Surrogate-model predictions

crystal; functional; work of separation W_sep [J m⁻²]
ZnCr2O4 (100)/SrHfO3 (010); ML-r2SCAN+rVV10; 2.2